## YGd7O12 (I212121), (Gd_Y + Y_Gd) defect complex, charge: 0
ML-DFT (r2SCAN) results
energy to exchange two nearby atoms: -0.03 eV

## Pr4HgSe3 (I4/mmm), Hg and Se on each other's sites, charge: 0
ML-DFT (r2SCAN) results
energy to exchange two nearby atoms: 2.19 eV

## Cu3Ca4O10 (Cmce), (Ca_Cu + Cu_Ca) defect complex, charge: 0
ML-r2SCAN+U results
energy to exchange two nearby atoms: 2.32 eV

## WPb2MgRb3CsO8 (P-1), (Mg_Pb + Pb_Mg) defect complex, charge: 0
ML-DFT (r2SCAN) results
energy to exchange two nearby atoms: 1.25 eV

## MgZn2S3 (P3), Mg and S on each other's sites, charge: 0
ML-r2SCAN+rVV10 results
energy to exchange two nearby atoms: 7.16 eV

## nickel germanide (Pnma), (Ge_Ni + Ni_Ge) defect complex, charge: 0
ML-DFT (r2SCAN) results
energy to exchange two nearby atoms: 2.67 eV

## Rh15Pt3Mo12Ho5Ca6 (Fmmm), (Mo_Rh + Rh_Mo) defect complex, charge: 0
ML-DFT (r2SCAN) results
energy to exchange two nearby atoms: 0.63 eV

## Sn2Sr3O7 (Cmcm), (Sn_Sr + Sr_Sn) defect complex, charge: 0
ML-DFT (r2SCAN) results
energy to exchange two nearby atoms: 4.03 eV